Estimates, from a fitted model

# ML-estimated temperature of fusion [K]; ML-estimated Debye temperature [kelvin]; ML-estimated heat of formation [eV per atom]
Zn3Cr3As5 1291 281 -0.30
Ru0.96Rh0.04S1.95 1861 540 -0.69
Co3Sb2Se2 1159 299 -0.29
K6LaFe3Br6Cl9 826 192 -1.8
Ce6Ho4O15 2516 369 -3.9
Pd3O7 1177 416 -0.29
Mg4PbSe3 1383 257 -1.1
NaCeNO5 971 336 -2.0
Al2Co 1435 578 -0.40
Rb3LaF6 1217 221 -3.5
SF5 149 163 -1.8
ZrCo3Pd16 1527 305 -0.17
AgBi(PPt3)2 1320 190 -0.33
EuICl 1043 169 -2.4
P4Cl2O17 403 308 -1.3
Sm2OCl4 1151 241 -3.0